# Estimates from a network trained on simulations for possibly hypothetical materials (not simulated directly)

We ran ML-DFT-r2SCAN on orthorhombic Sr₂CaUO₆ in #72 and found that its directionally averaged lattice thermal conductivity κl at 300 K for a monoisotopic composition (Peierls–Boltzmann equation, r2SCAN) is 2.8 W/(m·K).
We ran ML-r2SCAN+D4 on InSiSe3 in P-31m and found that its directionally averaged lattice thermal conductivity κl at 300 K for a monoisotopic composition (Peierls–Boltzmann equation, r2SCAN) is 4 W/(m·K).
We ran ML-r2SCAN+rVV10 on LaYW3Se12 in P-1 (at 300 K) and found that its phonon thermal conductivity of the isotopically pure crystal is 0.6 W/(m·K).
When Y3Ga3Fe2Te3O21 in P-1 (at 300 K) is calculated with ML-r2SCAN+U, the phonon thermal conductivity of the isotopically pure crystal is 6 W/(m·K).
We ran ML-DFT-r2SCAN on BaSr2Y2Cu2PtO10 in Cm and found that its directionally averaged lattice thermal conductivity κl at 300 K for a monoisotopic composition (Peierls–Boltzmann equation, r2SCAN) is 2.6 W/(m·K).
We ran ML-r2SCAN+D4 on triclinic Cd₄Se₃O in #2 and found that its directionally averaged lattice thermal conductivity κl at 300 K for a monoisotopic composition (Peierls–Boltzmann equation, r2SCAN) is 1.3 W/(m·K).
We ran ML-DFT-r2SCAN on rhombohedral YRh(AlO₃)₂ in #148 (temperature: 300) and found that its directionally averaged lattice thermal conductivity κl at 300 K for a monoisotopic composition (Peierls–Boltzmann equation, r2SCAN) is 11 W/(m·K).
We ran ML-DFT-r2SCAN on Ba2SrY2O6 in I4/mmm (at 300 K) and found that its phonon thermal conductivity of the isotopically pure crystal is 2.3 W/(m·K).
We ran ML-DFT-r2SCAN on orthorhombic Rb₂Sb₄O₇ in #36 (at 300 K) and found that its phonon thermal conductivity of the isotopically pure crystal is 0.8 W/(m·K).
When orthorhombic SO₃ (sulfuric anhydride) in #62 is calculated with ML-r2SCAN+rVV10, the directionally averaged lattice thermal conductivity κl at 300 K for a monoisotopic composition (Peierls–Boltzmann equation, r2SCAN) is 4 W/(m·K).
When Y2HfS5 in C2/m (temperature: 300) is calculated with ML-r2SCAN+rVV10, the directionally averaged lattice thermal conductivity κl at 300 K for a monoisotopic composition (Peierls–Boltzmann equation, r2SCAN) is 5 W/(m·K).
We ran ML-r2SCAN+rVV10 on trigonal RbSrScCl₆ in #163 (at 300 K) and found that its phonon thermal conductivity of the isotopically pure crystal is 0.6 W/(m·K).
When orthorhombic CdBeS₂ in #33 (temperature: 300) is calculated with ML-r2SCAN+rVV10, the directionally averaged lattice thermal conductivity κl at 300 K for a monoisotopic composition (Peierls–Boltzmann equation, r2SCAN) is 8 W/(m·K).
We ran ML-DFT-r2SCAN on Al2In4As3P3 in I-42d (temperature: 300) and found that its directionally averaged lattice thermal conductivity κl at 300 K for a monoisotopic composition (Peierls–Boltzmann equation, r2SCAN) is 22 W/(m·K).
We ran ML-DFT-r2SCAN on monoclinic Sr₃AsP in #15 (at 300 K) and found that its phonon thermal conductivity of the isotopically pure crystal is 1.3 W/(m·K).
We ran ML-DFT-r2SCAN on orthorhombic BaMn₂PN in #63 and found that its directionally averaged lattice thermal conductivity κl at 300 K for a monoisotopic composition (Peierls–Boltzmann equation, r2SCAN) is 7 W/(m·K).
When monoclinic HgHfO₃ in #5 is calculated with ML-DFT-r2SCAN, the directionally averaged lattice thermal conductivity κl at 300 K for a monoisotopic composition (Peierls–Boltzmann equation, r2SCAN) is 3 W/(m·K).
We ran ML-DFT-r2SCAN on hexagonal BaO (barium monoxide) in #194 (at 300 K) and found that its phonon thermal conductivity of the isotopically pure crystal is 4 W/(m·K).
When rhombohedral Ca₂SbI in #166 (temperature: 300) is calculated with ML-r2SCAN+rVV10, the directionally averaged lattice thermal conductivity κl at 300 K for a monoisotopic composition (Peierls–Boltzmann equation, r2SCAN) is 1.5 W/(m·K).
When orthorhombic RbBiO₃ in #62 (at 300 K) is calculated with ML-r2SCAN+U, the phonon thermal conductivity of the isotopically pure crystal is 2.6 W/(m·K).
We ran ML-DFT-r2SCAN on tetragonal PbCoI₄ in #110 (temperature: 300) and found that its directionally averaged lattice thermal conductivity κl at 300 K for a monoisotopic composition (Peierls–Boltzmann equation, r2SCAN) is 0.4 W/(m·K).
When tetragonal Ba₄CaZnO₂F₈ in #115 (at 300 K) is calculated with ML-DFT-r2SCAN, the phonon thermal conductivity of the isotopically pure crystal is 2.1 W/(m·K).
We ran ML-r2SCAN+U on orthorhombic Ga₄Fe₄S₉O₃ in #33 (at 300 K) and found that its phonon thermal conductivity of the isotopically pure crystal is 5 W/(m·K).
We ran ML-DFT-r2SCAN on Ba3Sc8Zn4GeS20 in Ima2 and found that its directionally averaged lattice thermal conductivity κl at 300 K for a monoisotopic composition (Peierls–Boltzmann equation, r2SCAN) is 1.2 W/(m·K).